Task: estimate the ML-r²SCAN+rVV10 result for amorphous Hf83Ta9Al8 oxide (remark: a learned potential made the glass).
Answer: E_form -3.63 eV atom⁻¹

Q: What does ML-r²SCAN+rVV10 give for amorphous Sr43Ta40Hf12Si5 oxide (remark: a learned potential made the glass)?
A: The E_form is -3.30 eV atom⁻¹.

Q: What does ML-r2SCAN meta-GGA give for Co0.46B0.36Ta0.11Si0.07 glass (remark: a learned potential made the glass)?
A: The E_form is -0.16 eV atom⁻¹.

Task: estimate the ML-r²SCAN+rVV10 result for Se0.52Ga0.4Ge0.08 glass (remark: a learned potential made the glass).
Answer: E_form -0.51 eV atom⁻¹